Crystal, Symmetry, Case, Functional, Remark, Result
AgTaO3/YScO3 heterojunction grown on LaAl0.5Ga0.5O3(001), -, -, an ML model of a dielectric-dependent hybrid + SOC, this method failed a lab check, conduction-band offset (YScO3 minus AgTaO3) 3.03 eV
Fm-3m NaCl(100)/Fd-3m YNi2(111), -, -, ML-r2SCAN+rVV10, this method failed a lab check, interface separation energy 0.75 J m-2
amorphous Fe80Si14W6, -, -, ML-r²SCAN, a learned potential made the glass; the modulus is about 15% above a fully relaxed glass's, Young's modulus 158 GPa
amorphous Ga12Sb9Te71Se8, -, -, ML-r2SCAN+rVV10, a learned potential made the glass, ΔE_form -0.06 eV per atom
Rh3Pt4As8P6, P2/m, -, ML-r²SCAN, -, predicted band gap Eg 0.00 eV
LaZn3Cu9Ir3Ru5, C2/m, -, ML-r²SCAN, -, intraband plasma frequency 2.96 eV
amorphous Ti56Si38La6 oxide, -, -, ML-r²SCAN, a learned potential made the glass, predicted bandgap energy with band tails included 3.03 eV
PbNbTe6, C2/m, (001)-oriented surface, ML-r2SCAN+rVV10, -, E_surf 0.22 J m-2
LiZr2(PO4)3, P21/c, -, ML-r²SCAN, -, shear modulus G 44.6 GPa
ZrS2 monolayer in contact with PtTe, -, -, ML-r2SCAN+rVV10 with HSE06 band edges, this method failed a lab check, Ec − EF at the interface 0.29 eV
Ir(111) deposited on Si2N2O(010), -, -, ML-r2SCAN+rVV10 with HSE06 band edges, -, Ec − EF at the interface 4.55 eV
Cr5O2(PO4)2, P-1, -, ML-r2SCAN+U, -, average electron effective mass 11.9 m_0
Ba6RhPt2, Pnnm, (102)-oriented surface, ML-r²SCAN, -, vacuum work function 2.28 eV
a-As–Te (23 at.% As and 77 at.% Te), -, -, an ML model of a learned potential, -, density 5.65 g/cm3
NaAu2RuO6, C2/m, -, ML-r²SCAN, -, effective mass of holes 3.05 m_0
TiCo6Ga5, Cmmm, -, ML-r²SCAN, -, predicted band gap Eg 0.00 eV
SrCaP2, P-62m, S_{P} defect, ML-HSE, further charges may be stable, E(+/0) - E_VBM 0.18 eV
Ba3Ga5Al6, Pmmn, -, ML-r²SCAN, -, intraband plasma frequency 2.93 eV
Rb3BS3, P21/c, -, ML-r2SCAN and r2SCAN+rVV10, -, optical permittivity ε_opt 3.23
Zn4Si4Ge3CO20, P21, -, ML-HSE, -, optical permittivity ε_opt 2.78
Ho/ZnO(0001) stack, -, -, ML-r2SCAN with HSE06 band edges, this method failed a lab check; 4f levels left out, Ec − EF at the interface 0.11 eV
La2FeCuN, P4/mmm, "neutral V_{Cu} defect, Cu-rich", ML-r²SCAN, -, formation energy E_f 0.59 eV
La2Zn2Ga, I4mm, -, ML-r²SCAN, -, predicted band gap Eg 0.00 eV
CdAlSbSe, P3m1, (11-20) surface, ML-r2SCAN+rVV10, -, ionization energy 5.34 eV